Estimates for ideal, clean interfaces

{"compound": "P6/mmm AlB2(0001) on R-3m NaHoS2(0001)", "method": "estimated r2SCAN+rVV10", "remark": "this method failed a lab check: work of separation", "work of separation [J/m²]": 0.46}
{"compound": "Ti8C5 (01-12)/TaP (001)", "method": "estimated r2SCAN+rVV10", "work of separation [J/m²]": 3.75}